BiGaO2 (P1) by ML-r2SCAN => shear modulus 33.5 GPa
(010)-oriented monoclinic Ga3SbP2 surface (Cc) by ML-r²SCAN+rVV10 => E_vac − E_VBM 5.17 eV
Ti3AlC2–H-terminated diamond(111) interface by ML-r²SCAN with HSE06 band edges (remark: this method failed a lab check) => barrier height Φ_Bn 4.87 eV
NaLiLa4OsRuO12 (Cmcm) by ML-HSE06 => estimated bandgap energy 1.39 eV